Estimates, from a fitted model

# ML-estimated resistivity [μΩ·cm]; ML-estimated thermal conductivity λ [W m⁻¹ K⁻¹]
cubic Fe4Re6O19 (No. 197) is 170 6.1
Mg0.97Al0.03B2 is 10 102
CuSi is 15 46.2
CaP12Ru4 is 724 7.5
YbP0.7Sb0.3 is 120 2.17
RbEu(FeSb)4 is 180 1.79
PdRhS2 is 60 18.9
Ca3Al2Sn3 is 100 2.41
Mo5Te8 is 562 3.95
Ge2LaRh2 is 51 18.1
Ce2DyGe2 is 200 1.30
HfTiS is 63 18.8
BaRhO2 is 110 2.71
Nb3Rh9Au2 is 25 32.6